Estimates, from a fitted model

# ML-estimated bandgap [eV]
B3DyO6 [C2/c]: 7.05
MgO4Y2: 5.87
CuRh1.2La0.8S4 [Fd-3m]: 0.78
CaSe3Ti [Pnma]: 0.35
HgCd3Te4: 0.77
HScSe: 1.61
Ba3Si2O7: 6.22
KLu7Se11: 1.92
Cs2AgFeCl6 (cesium silver iron chloride): 1.91
Cs4O9Sn3Sr: 3.67
F4Mn11O24: 1.41
BrCu7GeSe5: 1.32
GaInSeSn: 0.50
LuCr1.4Mo0.6O4: 1.10
AgInSe4Si: 2.17
GaSbSe0.15: 0.68
Rb0.15SrLi0.85P: 1.91
BaGeMgSe4: 2.48
SrSc1.6Bi0.4S4: 1.79
Br6CoCs4: 3.51
ClCuO6Te2Yb: 2.71
EuRh0.05Te0.95: 1.97
I3N2Zn4 [Pbca]: 2.90
H9Li5Ni2: 1.61